Estimated by a model fitted to DFT

estimated HSE06 hybrid DFT predicts that a complex of a Lu-on-Si substitution and a P-on-Si substitution in hafnium(IV) silicate (I41/amd, #141) (remark: shallow levels aren't counted) has a (2+/+) defect level above the top of the valence band of 0.28 eV. ML-HSE06 hybrid DFT predicts that a complex of an O vacancy defect and a Cr interstitial defect in anatase titanium(IV) oxide (I41/amd, #141) (remark: shallow levels aren't counted) has a (4+/3+) defect level above the top of the valence band of 2.53 eV. surrogate HSE06 hybrid DFT predicts that Be on Al's site next to Si on Al's site in α-Al2O3 (R-3c) (remark: shallow levels aren't counted) has a (2+/+) defect level above the top of the valence band of 0.5 eV. ML-predicted HSE06 hybrid DFT gives a complex of a Cu interstitial defect and the O self-interstitial in monoclinic zirconium(IV) oxide (P21/c, #14) (remark: shallow levels aren't counted) a (2+/0) defect level above the top of the valence band of 1.95 eV. ML-HSE06 hybrid DFT gives a complex of Cl on a lattice site and Co on a lattice site in germanium-I (remark: shallow levels aren't counted) a (+/0) defect level above the top of the valence band of 0.44 eV. estimated HSE06 hybrid DFT predicts that a complex of a Fe-on-Ga substitution and Ga on the As site in ZB gallium monoarsenide (remark: shallow levels aren't counted) has a (-/2-) defect level above the top of the valence band of 1.05 eV. ML-estimated HSE06 hybrid DFT gives N on Si's site next to Sc on Si's site in 4H-SiC (P63mc) (remark: shallow levels aren't counted) a (0/-) defect level above the top of the valence band of 2.39 eV. ML-estimated HSE06 hybrid DFT gives Te on C's site next to interstitial O in C (Fd-3m) (remark: shallow levels aren't counted) a (2+/0) defect level above the top of the valence band of 1.6 eV.